Q: What does ML-r²SCAN give for a neutral Al vacancy in ZrAl2 (I41/amd) (Al-rich growth conditions)?
A: The defect formation enthalpy ΔH_f is 2.10 eV.

Q: What does ML-r²SCAN give for a neutral S vacancy in SnS2 (R-3m) (S-rich growth conditions)?
A: The defect formation enthalpy ΔH_f is 2.13 eV.

Task: estimate the ML-r2SCAN+rVV10 result for a neutral Na vacancy in Na7LiDy8Se14O2 (R-3m) (Na-rich growth conditions).
Answer: defect formation enthalpy ΔH_f 3.09 eV

Task: estimate the ML-r²SCAN result for a neutral vanadium vacancy in V5GaAl2 (I4/mmm) (V-rich growth conditions).
Answer: defect formation enthalpy ΔH_f 1.73 eV

Q: What does ML-r²SCAN give for a neutral Rh vacancy in SrRh2Ge4S6 (Pbca) (Rh-rich growth conditions)?
A: The defect formation enthalpy ΔH_f is 3.94 eV.

Q: What does ML-r²SCAN give for a neutral Rh vacancy in Y2NiRh3Si4 (P-4m2) (Rh-rich growth conditions)?
A: The defect formation enthalpy ΔH_f is 2.31 eV.

Q: What does ML-r2SCAN+U give for a neutral Sn vacancy in Ca14Sn13O38H3(OH) (Pm) (Sn-rich growth conditions)?
A: The defect formation enthalpy ΔH_f is 0.72 eV.

Q: What does ML-r²SCAN give for a neutral I vacancy in FrSr2IO6 (R3) (I-rich growth conditions)?
A: The defect formation enthalpy ΔH_f is 8.90 eV.

Q: What does ML-r²SCAN give for a neutral Ca vacancy in Ca2FeOs3Si4 (P42/mcm) (Ca-rich growth conditions)?
A: The defect formation enthalpy ΔH_f is 3.85 eV.

Task: estimate the ML-r²SCAN result for a neutral Al vacancy in PuAl4 (Imma) (Al-rich).
Answer: defect formation enthalpy ΔH_f 1.39 eV

Q: What does ML-r²SCAN give for a neutral Sm vacancy in Sm2Co5B4 (Fmmm) (Sm-rich)?
A: The defect formation enthalpy ΔH_f is 3.50 eV.

Task: estimate the ML-r²SCAN result for a neutral O vacancy in Zr2Nb2MoO10 (P2/c) (O-rich growth conditions).
Answer: defect formation enthalpy ΔH_f 5.55 eV

Q: What does ML-r²SCAN give for a neutral N vacancy in LuHfCN (P4/mmm) (N-rich growth conditions)?
A: The defect formation enthalpy ΔH_f is 3.60 eV.

Task: estimate the ML-r²SCAN result for a neutral N vacancy in Ti6Si2N (P-62m) (N-rich).
Answer: defect formation enthalpy ΔH_f 4.79 eV

Task: estimate the ML-r²SCAN result for a neutral Ir vacancy in LaIrGe (P-62m) (Ir-rich growth conditions).
Answer: defect formation enthalpy ΔH_f 1.15 eV

Task: estimate the ML-r²SCAN result for a neutral O vacancy in BaNb(VO4)2 (C2/m) (O-rich).
Answer: defect formation enthalpy ΔH_f 4.76 eV

Q: What does ML-r²SCAN give for a neutral Zr vacancy in ZrRhCuSi2 (I-4m2) (Zr-rich growth conditions)?
A: The defect formation enthalpy ΔH_f is 3.90 eV.

Q: What does ML-r²SCAN give for a neutral Bi vacancy in BaBiAsO5 (P3121) (Bi-rich growth conditions)?
A: The defect formation enthalpy ΔH_f is 6.68 eV.

Task: estimate the ML-r²SCAN result for a neutral O vacancy in RbLiBe3O4 (P-1) (O-rich).
Answer: defect formation enthalpy ΔH_f 7.18 eV

Q: What does ML-r²SCAN give for a neutral N vacancy in C11H9ClN2O2 (P-1) (N-rich growth conditions)?
A: The defect formation enthalpy ΔH_f is 1.28 eV.

Task: estimate the ML-r²SCAN result for a neutral O vacancy in Tm4As6O21 (P-62c) (O-rich growth conditions).
Answer: defect formation enthalpy ΔH_f 1.96 eV

Q: What does ML-r²SCAN give for a neutral N vacancy in Mg2InN (Pmmn) (N-rich)?
A: The defect formation enthalpy ΔH_f is 2.15 eV.

Q: What does ML-r²SCAN give for a neutral Y vacancy in YPd2Ir (Fm-3m) (Y-rich growth conditions)?
A: The defect formation enthalpy ΔH_f is 3.88 eV.

Task: estimate the ML-r²SCAN result for a neutral Pb vacancy in AgPbRhF6 (P42nm) (Pb-rich growth conditions).
Answer: defect formation enthalpy ΔH_f 4.10 eV

Q: What does ML-r²SCAN give for a neutral O vacancy in La3ThAs4O12 (C2/m) (O-rich growth conditions)?
A: The defect formation enthalpy ΔH_f is 3.61 eV.

Q: What does ML-r²SCAN give for a neutral N vacancy in ScTcN2 (Pmmn) (N-rich growth conditions)?
A: The defect formation enthalpy ΔH_f is 1.74 eV.

Q: What does ML-r²SCAN give for a neutral As vacancy in Sr3As2 (P-1) (As-rich growth conditions)?
A: The defect formation enthalpy ΔH_f is 3.57 eV.

Task: estimate the ML-r²SCAN result for a neutral Sr vacancy in Sr2ScO4 (I41/acd) (Sr-rich growth conditions).
Answer: defect formation enthalpy ΔH_f 7.96 eV

Task: estimate the ML-r²SCAN result for a neutral Hf vacancy in HfGeMoO6 (P42nm) (Hf-rich growth conditions).
Answer: defect formation enthalpy ΔH_f 8.97 eV

Task: estimate the ML-r²SCAN result for a neutral C vacancy in Ta5HfC6 (C2/m) (C-rich growth conditions).
Answer: defect formation enthalpy ΔH_f 0.61 eV

Q: What does ML-r²SCAN give for a neutral O vacancy in MnMg3(BO3)2F2 (P-3) (O-rich growth conditions)?
A: The defect formation enthalpy ΔH_f is 6.49 eV.

Q: What does ML-r²SCAN give for a neutral Sn vacancy in USn2 (Cmmm) (Sn-rich)?
A: The defect formation enthalpy ΔH_f is 1.58 eV.